GaMo4O8 [F-43m], neutral Ga vacancy, Ga-rich by ML-r²SCAN => change in total magnetic moment -0.6 Bohr magnetons